* Yb3Si5 on AlN(10-10): ML-r2SCAN meta-GGA interface energy per unit area 1.86 J/m2
* HfRh on GaN(000-1): ML-r2SCAN meta-GGA interface energy per unit area 0.49 J/m2
* AlGaAs2(110)–ErAs interface: ML-r2SCAN meta-GGA interface energy per unit area 0.83 J/m2
* Si(110)–PdSn3 interface, with segregated Cl: ML-r2SCAN meta-GGA interface energy per unit area 0.42 J/m2
* 3C-SiC(110)–Eu interface: ML-r2SCAN meta-GGA interface energy per unit area 1.16 J/m2
* Si(001)–TiCu2Al interface, with segregated Ge: ML-r2SCAN meta-GGA interface energy per unit area 0.99 J/m2
* Cd2SeTe(001)–Rh2Sn interface: ML-r2SCAN meta-GGA interface energy per unit area 0.75 J/m2
* GaAs(001)–W5Si3 interface: ML-r2SCAN meta-GGA interface energy per unit area 1.60 J/m2